Approximate values from a learned model for known or invented materials.

Formula & Functional & Remark & VBO (GaP relative to Al$_{0.4375}$Ga$_{0.5625}$As$_{0.5}$Sb$_{0.5}$) [eV] \\
\hline
GaP/Al$_{0.4375}$Ga$_{0.5625}$As$_{0.5}$Sb$_{0.5}$ heterostructure, coherently strained to (110)-oriented GaAs & ML-HSE06 + spin-orbit coupling & this method failed a lab check & -0.81 \\